Surrogate-model predictions

R32 Ni3S2(21-31) on Im-3m Ta(110) was studied in ML-estimated r2SCAN+rVV10, where its work of separation equals 3.49 J/m2.
Within ML-estimated r2SCAN+rVV10, P63/mmc Lu(0001) on P-3m1 CaMg2N2(10-11) (remark: this method failed a lab check: work of separation) is found to have a work of separation of 1.5 J/m2.
Within ML-estimated r2SCAN+rVV10, WB (001) covered by TiSi2 (010) (Fddd) is found to have a work of separation of 3.28 J/m2.
Within ML-estimated r2SCAN+rVV10, Ba3SiO5 (001) covered by Ra (100) (remark: this method failed a lab check: work of separation) is found to have a work of separation of 0.95 J/m2.
P213 CoSi(110) on P3121 Te(10-10) was studied in ML-estimated r2SCAN+rVV10 (remark: this method failed a lab check: work of separation), where its work of separation equals 1.22 J/m2.
CdZnTe2 (112) [zincblende (110)] covered by Ag2MoO4 (110) was studied in ML-estimated r2SCAN+rVV10, where its work of separation equals 0.81 J/m2.
Within ML-estimated r2SCAN+rVV10, Pt (110) covered by MnAs (10-10) is found to have a work of separation of 3.27 J/m2.
Within ML-estimated r2SCAN+rVV10, the Pt3Sn (111)/Si-terminated RuSi (111) interface (remark: this method has passed no lab check, and failed one on pairs that react) is found to have a work of separation of 3.26 J/m2.